ML-HSE06 hybrid DFT predicts that a Si vacancy defect (Vac_Si) in LiSiSe2 (space group P-1) (remark: further charges may be stable) has a (1+/0) donor level above the valence band of 0.48 eV.
ML-HSE06 hybrid DFT predicts that F on S's site in MgBe2S3 (space group Cc) (remark: further charges may be stable) has a (1+/0) donor level above the valence band of 3.54 eV.
ML-HSE06 hybrid DFT gives substitutional F on the O site (F_O) in Mg5CdO6 (space group C2/m) (remark: further charges may be stable) a (1+/0) donor level above the valence band of 4.54 eV.
ML-r2SCAN+rVV10 with HSE06 band edges gives Pm on Sr's site in Sr3Ga2P4 (space group Pnnm) (remark: further charges may be stable; 4f levels left out) a (1+/0) donor level above the valence band of 1.22 eV.
ML-r2SCAN+rVV10 with HSE06 band edges predicts that a C vacancy defect (Vac_C) in C2H4N8O6 (space group P-1) (remark: further charges may be stable) has a (1+/0) donor level above the valence band of 0.78 eV.
ML-r2SCAN with HSE06 band edges gives antisite S on the Mg sublattice (S_Mg) in AgMg2BS4 (space group Pmn21) (remark: further charges may be stable) a (1+/0) donor level above the valence band of 0.67 eV.
ML-r2SCAN with HSE06 band edges predicts that antisite Y on the Ba sublattice (Y_Ba) in BaY2ZnS5 (space group I4/mcm) (remark: further charges may be stable) has a (1+/0) donor level above the valence band of 2.29 eV.
ML-DD-RSH-CAM predicts that substitutional Si on the Ga site (Si_Ga) in luzonite-type In0.25Ga0.75N (remark: further charges may be stable) has a (1+/0) donor level above the valence band of 2.38 eV.
ML-DD-RSH-CAM gives F vacancy in TlIn3F10 (space group Fm-3m) (remark: further charges may be stable) a (1+/0) donor level above the valence band of 5.86 eV.
ML-DD-RSH-CAM gives F on Se's site in La2O2Se (space group C2/c) (remark: further charges may be stable) a (1+/0) donor level above the valence band of 3.70 eV.
ML-DD-RSH-CAM predicts that a Te vacancy defect (Vac_Te) in Y2ZrGeTe6 (space group C2/m) (remark: further charges may be stable) has a (1+/0) donor level above the valence band of 0.92 eV.
ML-r2SCAN with HSE06 band edges gives B on P's site in SrSn2P2 (space group P42mc) (remark: further charges may be stable) a (1+/0) donor level above the valence band of 0.08 eV.